Estimated by a model fitted to DFT

* α-quartz silicon(IV) oxide, Cd dopant on a Si site adjacent to Be at an interstitial site: estimated HSE binding energy (positive if they attract) (Cd_Si(-1) + Be_i(+2) → Cd_Si–Be_i(+1)) 3.61 eV
* polar orthorhombic hafnium(IV) oxide (Pca2₁), Al dopant on a Hf site adjacent to a Ca dopant on a Hf site: ML-HSE binding energy (positive if they attract) (Fermi level at the host's own trapped hole's level) 1.44 eV